Estimates from a network trained on simulations (not first-principles results)

ML-r2SCAN+rVV10 run on Ag(110)–1L PdSe2 interface finished: unrelaxed work of adhesion = 1.00 J/m2
ML-r2SCAN+rVV10 run on monoclinic MnAsBr2 (C2/m), temperature: 300 finished: isotopically pure average lattice thermal conductivity at 300 K (r2SCAN, BTE) = 1.88 W/m-K
ML-r2SCAN meta-GGA run on orthorhombic Ag3SeF2 (Pnma) finished: estimated VBM–CBM gap = 0.00 eV
ML-r2SCAN+rVV10 run on glassy 43.8ZrO2·37.9SiO2·18.3P2O5 (remark: a learned potential made the glass) finished: Young modulus = 71 GPa
ML-HSEsol run on Ga16Al15Si2As31 (R3m) finished: estimated VBM–CBM gap = 1.05 eV
ML-r2SCAN meta-GGA run on glassy Co29W9Si37B25 (remark: a learned potential made the glass) finished: density = 7.18 g/cc
ML-r2SCAN meta-GGA run on crystalline Ti3ZrN4 on a-SiO2 (remark: a learned potential made the glass; this method failed a lab check) finished: eWF = 3.35 eV
ML-r2SCAN meta-GGA run on KAu7(Se2)4 (P-3m1) finished: K_0 = 21.5 GPa
ML-r2SCAN meta-GGA run on tetragonal TiPd(001) (P4/mmm) finished: work function Φ = 4.25 eV
ML-r2SCAN+rVV10 run on glassy 49.6B2O3·42.5PbO·7.9La2O3 (remark: a learned potential made the glass) finished: ΔE_f = -2.42 eV per atom
ML-r2SCAN with hybrid band edges run on amorphous Be0.6La0.4O1.2 on 4H-SiC (remark: a learned potential made the glass; this method failed a lab check) finished: conduction band discontinuity (insulator relative to the semiconductor) = 0.93 eV
an ML model of the study of adsorption in HSE06+D4 (starting from r2SCAN's structures) run on rhombohedral BaHfSb2(10-14) (R-3m) finished: E_ads(S) from HSE06+D4 = -1.04 eV